Surrogate-model predictions

{"compound": "CaCO3 (0001) grown on Bi2O2Se (103)", "method": "ML-estimated r2SCAN+rVV10", "work of separation [J/m²]": 0.63}
{"compound": "Ta6S (001) grown on rhombohedral GeTe (11-20)", "method": "ML-estimated r2SCAN+rVV10", "remark": "this method failed a lab check: work of separation", "work of separation [J/m²]": 3.07}
{"compound": "Pb (111) coating on trigonal boria-structured B2O3 (01−11)", "method": "ML-estimated r2SCAN+rVV10", "remark": "this method failed a lab check: a work of adhesion's change between two substrates", "work of separation [J/m²]": 0.27}
{"compound": "TbHg (100) grown on SrNb4O6 (001)", "method": "ML-estimated r2SCAN+rVV10", "work of separation [J/m²]": 2.32}
{"compound": "V3Si (100) grown on Sr4P2O (001)", "method": "ML-estimated r2SCAN+rVV10", "remark": "this method failed a lab check: work of separation", "work of separation [J/m²]": 2.16}
{"compound": "LaZn5 (0001) grown on Cr (111)", "method": "ML-estimated r2SCAN+rVV10", "work of separation [J/m²]": 3.22}
{"compound": "Fm-3m HfB12(100) on Pnma HfSi(210)", "method": "ML-estimated r2SCAN+rVV10", "work of separation [J/m²]": 3.48}
{"compound": "CrO2 (101) grown on ScB12 (111)", "method": "ML-estimated r2SCAN+rVV10", "work of separation [J/m²]": 3.32}